Surrogate-model predictions

crystal & case & method & result \\
\hline
m-HfO2 & substitutional Li on the Hf site next to Lu substituting for Hf & ML-HSE06 & binding energy associated with Li_Hf(+1) + Lu_Hf(0) → Li_Hf–Lu_Hf(+1) 0.88 eV \\
α-GaN & nearest-neighbor pair of oxygen on the nitrogen site and a silver atom occupying a gallium site & ML-estimated HSE06 & complex binding energy, Ag_Ga(-1) + O_N(+1) → Ag_Ga–O_N(0) 1.18 eV \\